Rough figures, taken from calculations and perturbed at random.

Turning to O-site N (NO) in cubic scandium oxide, the approximate DFT (r2SCAN) charge-state transition level (0/−) referenced to the VBM amounts to about 1.2 eV.
The entry for the Si-for-Ga or Si-for-In substitution at the heterointerface of In0.5Ga0.5As on (001)-oriented InP (1.43×10¹⁴ atoms/cm²) (remark: another sort of site lies lower) records the approximate hybrid DFT (HSE06) energy on the In site in the first atomic layer of InP relative to the main interface site as about 0.0 eV.
Turning to Mg on GaSb(001) (remark: this method failed a lab check: a barrier's change between two contacts on one III–V crystal; this method failed a lab check: a barrier's change between two nitrides or other such compounds on Si or Ge), the approximate r2SCAN with HSE06 band edges Schottky barrier height for electrons amounts to 0.29 eV.
According to approximate DFT (r2SCAN), the upper limit of the migration energy for three-dimensional diffusion for H interstitial migration in 4H-silicon carbide (q=-1) equals about 2.93 eV.
The upper limit of the migration energy for three-dimensional diffusion obtained with approximate DFT (r2SCAN) for Al interstitial migration in rutile tin dioxide (q=+3) is about 3.0 eV.
With the approximate hybrid DFT (HSE06) functional, the 3D migration barrier for Br interstitial migration in zincblende boron nitride (q=+1) works out to about 5.5 eV.
For the impurity segregation energy from the bulk of the Se_Si defect with 2 Ge and 2 Si in its coordination shell at site 3 in plane 4 of the Si0.5Ge0.5/a-Ti0.50(Si,Ge)0.50 junction (wide sample 3), approximate HSE06 with spin–orbit coupling yields -1.36 eV.
What does approximate r2SCAN+rVV10 with HSE06 band edges give for the band offset VBM(BiTeCl) − VBM(PtSSe) of the 2D heterostructure PtSSe/BiTeCl (remark: this method failed a lab check: barrier for holes)? -1.02 eV.
